Properties predicted by machine learning for known or invented materials

We ran ML-DFT-r2SCAN on GaNiCu [Imma] and found that its width of hyperbolic range is 0.000 eV. We ran ML-DFT-r2SCAN on lithium thiogermanate [P-1] and found that its highest phonon frequency is 480 cm-1. We ran ML-DFT-r2SCAN on BaCaZrPt2 [I-4m2] and found that its rms Fermi velocity is 2.85 ×10⁵ m/s. When BeW6O12 [R-3] is calculated with ML-DFT-r2SCAN, the Debye temperature is 425 K.